Approximate values from a learned model for possibly hypothetical materials.

ML-r2SCAN+rVV10 with HSE06 band edges gives a cubic LiBr(100)/tetragonal BaHI(001) stack a valence band offset of LiBr with respect to BaHI of -1.09 eV.

ML-r2SCAN+rVV10 with HSE06 band edges gives an ilmenite-type CaSnO3(01-12)/tetragonal CuGaSe2(110) stack a valence band offset of CaSnO3 with respect to CuGaSe2 of -2.91 eV.

ML-r2SCAN+rVV10 with HSE06 band edges predicts that an antifluorite K2Te(110)/cubic LiCl(100) stack has a valence band offset of K2Te with respect to LiCl of 3.09 eV.

ML-r2SCAN+rVV10 with HSE06 band edges predicts that R-3c Al2O3(01-12) on Pnma LaScO3(100) has a valence band offset of Al2O3 with respect to LaScO3 of -0.33 eV.

ML-r2SCAN+rVV10 with HSE06 band edges gives a hexagonal LaBr3(10-10)/tetragonal CuAlS2(101) stack a valence band offset of LaBr3 with respect to CuAlS2 of -1.78 eV.

ML-r2SCAN+rVV10 with HSE06 band edges gives P63/mmc WS2(0001) on Pna21 LiB3O5(210) a valence band offset of WS2 with respect to LiB3O5 of 3.57 eV.

ML-r2SCAN+rVV10 with HSE06 band edges predicts that R-3m B6As(10-11) on I-42d CuInS2(101) has a valence band offset of B6As with respect to CuInS2 of -0.84 eV.

ML-r2SCAN+rVV10 with HSE06 band edges gives a tetragonal Bi2OS2(001)/hexagonal WSe2(0001) stack a valence band offset of Bi2OS2 with respect to WSe2 of -0.40 eV.

ML-r2SCAN+rVV10 with HSE06 band edges predicts that a tetragonal CsAgO(100)/cubic antiperovskite Sr3BiN(110) stack has a valence band offset of CsAgO with respect to Sr3BiN of -2.54 eV.

ML-r2SCAN+rVV10 with HSE06 band edges gives a chalcopyrite CaGeN2(001)/monoclinic Bi2O3(10-1) stack a valence band offset of CaGeN2 with respect to Bi2O3 of 0.50 eV.

ML-r2SCAN+rVV10 with HSE06 band edges gives a cubic InSb(100)/tetragonal AgAlSe2(110) stack, coincidence cell 2 a valence band offset of InSb with respect to AgAlSe2 of 1.40 eV.

ML-r2SCAN+rVV10 with HSE06 band edges gives an orthorhombic Ca2Ge(001)/orthorhombic FeSe2(101) stack a valence band offset of Ca2Ge with respect to FeSe2 of 0.65 eV.